# Learned estimates of DFT results for known or invented materials (not simulated directly)

At the ML model of a learned potential level, non-crystalline antimony-tellurium-selenium (26 at.% Sb, 24 at.% Te and 50 at.% Se) shows a volumetric mass density of 5.35 g/cm^3.
At the ML model of a learned potential level, amorphous Sb21Ga11As68 shows a volumetric mass density of 5.13 g/cm^3.
At the ML model of a learned potential level, amorphous Si89Sc11 oxynitride with 22% N shows a volumetric mass density of 2.55 g/cm^3.
At the ML model of a learned potential level, amorphous Sb12Ge5Te59Se24 shows a volumetric mass density of 5.47 g/cm^3.
According to an ML model of a learned potential, non-crystalline gallium-germanium-silicon-selenium (3 at.% Ga, 22 at.% Ge, 5 at.% Si and 70 at.% Se) has a volumetric mass density of 3.81 g/cm^3.
At the ML model of a learned potential level, non-crystalline Ga₁₉.₃Al₁₇.₄Ti₂.₈O₆₀.₆ shows a volumetric mass density of 3.73 g/cm^3.
At the ML model of a learned potential level, amorphous Si71Al24Mg5 oxide shows a volumetric mass density of 2.31 g/cm^3.
At the ML model of a learned potential level, non-crystalline silicon-arsenic-selenium-sulfur (46 at.% Si, 9 at.% As, 6 at.% Se and 39 at.% S) shows a volumetric mass density of 2.40 g/cm^3.
At the ML model of a learned potential level, amorphous As90Ta10 oxide shows a volumetric mass density of 3.99 g/cm^3.
At the ML model of a learned potential level, non-crystalline germanium-silicon-arsenic-selenium-sulfur (29 at.% Ge, 13 at.% Si, 21 at.% As, 6 at.% Se and 31 at.% S) shows a volumetric mass density of 3.46 g/cm^3.
At the ML model of a learned potential level, non-crystalline Ti/Sc-doped SiO₂ (7 cation % Ti and 3 cation % Sc) shows a volumetric mass density of 2.22 g/cm^3.
According to an ML model of a learned potential, non-crystalline Y₂₃.₃Si₁₀.₅Mg₅.₁O₆₁.₁ has a volumetric mass density of 4.33 g/cm^3.
According to an ML model of a learned potential, amorphous Si71Al23Ti6 oxynitride with 9% N has a volumetric mass density of 2.41 g/cm^3.
According to an ML model of a learned potential, non-crystalline Si₁₆.₈Y₁₅.₁Ti₃.₉O₆₄.₂ has a volumetric mass density of 3.72 g/cm^3.
At the ML model of a learned potential level, non-crystalline La₂₁.₂Ti₇.₈Sn₇.₁Sr₁.₁O₆₂.₈ shows a volumetric mass density of 5.46 g/cm^3.
At the ML model of a learned potential level, non-crystalline germanium-silicon-sulfur (15 at.% Ge, 14 at.% Si and 71 at.% S) shows a volumetric mass density of 1.94 g/cm^3.
According to an ML model of a learned potential, non-crystalline Ge₂₃.₈Mg₁₄.₃Al₂.₉O₄₄.₉N₁₄.₂ has a volumetric mass density of 3.60 g/cm^3.
At the ML model of a learned potential level, amorphous As33Al17Ge3Se47 shows a volumetric mass density of 4.15 g/cm^3.
At the ML model of a learned potential level, non-crystalline Si₁₆.₃Ta₁₃.₁Mg₂.₆O₆₈ shows a volumetric mass density of 4.34 g/cm^3.
According to an ML model of a learned potential, non-crystalline gallium-arsenic-tellurium-sulfur (18 at.% Ga, 33 at.% As, 27 at.% Te and 22 at.% S) has a volumetric mass density of 4.57 g/cm^3.
According to an ML model of a learned potential, non-crystalline germanium-silicon-tellurium (6 at.% Ge, 6 at.% Si and 88 at.% Te) has a volumetric mass density of 5.43 g/cm^3.
According to an ML model of a learned potential, non-crystalline Si₁₈.₄Al₁₅.₈Sr₂.₆O₆₃.₂ has a volumetric mass density of 2.59 g/cm^3.
According to an ML model of a learned potential, non-crystalline Al₂₉.₃Si₁₀Ti₂.₅O₃₆.₇N₂₁.₅ has a volumetric mass density of 2.96 g/cm^3.
At the ML model of a learned potential level, non-crystalline arsenic-tellurium-sulfur (17 at.% As, 18 at.% Te and 65 at.% S) shows a volumetric mass density of 3.28 g/cm^3.